Estimates for ideal, clean interfaces

- R-3m LaCuO2(11-20) on Fm-3m SrS(100): ML-r2SCAN+rVV10 W_sep 0.6 J m⁻²
- Pt (001)/CrB-type VB (111) interface: ML-r2SCAN+rVV10 (remark: this method has passed no lab check, and failed one on pairs that react) W_sep 4.92 J m⁻²
- CuBS2 (110)/CdSiAs2 (110) interface: ML-r2SCAN+rVV10 W_sep 0.34 J m⁻²
- Pm-3m LiTl(110) on Pm-3m Fe4N(110): ML-r2SCAN+rVV10 W_sep 1.78 J m⁻²
- NiSi (001)/GeAsSe (001) interface: ML-r2SCAN+rVV10 (remark: this method failed a lab check: work of separation) W_sep 0.86 J m⁻²
- Ibam V6Si5(010) on P63/mmc Sm(0001): ML-r2SCAN+rVV10 W_sep 3.23 J m⁻²
- TiB (001)/MnBi (10-10) interface: ML-r2SCAN+rVV10 W_sep 2.47 J m⁻²
- Cu3Sn (100)/Mg (0001) interface: ML-r2SCAN+rVV10 W_sep 1.65 J m⁻²
- Ir(111) on LaScO3(010) (orthorhombic perovskite structure): ML-r2SCAN+rVV10 (remark: this method failed a lab check: a work of adhesion's change between two substrates) W_sep 1.5 J m⁻²
- BeTe (110)/AlInAs2 (112) [zincblende (110)] interface: ML-r2SCAN+rVV10 W_sep 1.36 J m⁻²
- Pm-3m SmRh(111) on Pa-3 PdAs2(111): ML-r2SCAN+rVV10 W_sep 3.3 J m⁻²
- Ag2F (10-10)/tetragonal MoO2 (101) interface: ML-r2SCAN+rVV10 W_sep 1.73 J m⁻²